Rough figures, taken from calculations and perturbed at random.

The CBM of the second layer relative to the first layer obtained with approximate dielectric-dependent hybrid+SOC for the β-Ga2O3/β-AlGaO3 heterojunction, coherently strained to (010)-oriented β-Al0.25Ga1.75O3 is about 1.01 eV.
The CBM of the second layer relative to the first layer for the Mg0.4375Cd0.5625S/In0.125Ga0.875As0.75Sb0.25 heterojunction, coherently strained to (110)-oriented InP (remark: this method failed a lab check: barrier for electrons), according to approximate HSE06+SOC, is about -0.35 eV.
Using approximate HSE06+SOC, we find that the CBM of the second layer relative to the first layer for the CdSe0.375S0.625/ZnTe0.6875S0.3125 heterojunction, coherently strained to (001)-oriented InP is about 0.98 eV.
The approximate HSE06+SOC value of the CBM of the second layer relative to the first layer for Zn0.375Mg0.625S0.5Te0.5/Al0.25Ga0.75P0.25Sb0.75 on InP(110) (remark: this method failed a lab check: barrier for electrons) is about -0.26 eV.
For the Zn0.5Cd0.0625Mg0.4375S0.25Se0.75/Zn0.3125Mg0.6875S0.5Se0.5 heterojunction, coherently strained to (001)-oriented ZnSe, the CBM of the second layer relative to the first layer at the approximate HSE06+SOC level of theory is about 0.24 eV.
If you need the CBM of the second layer relative to the first layer for the In0.5Al0.375Ga0.125P/Ga0.5Al0.5As heterojunction, coherently strained to (001)-oriented GaAs, approximate HSE06+SOC gives 0.38 eV.
Density functional theory with approximate HSE06+SOC puts the CBM of the second layer relative to the first layer for the Mg0.375Hg0.625Te/CdTe heterojunction, coherently strained to (001)-oriented CdTe at 0.49 eV.
Approximate HSE06+SOC | the Zn0.6875Mg0.3125S0.25Se0.75/Ga0.625In0.375P heterojunction, coherently strained to (110)-oriented Ge (remark: this method failed a lab check: barrier for electrons) | CBM of the second layer relative to the first layer | -0.16 eV
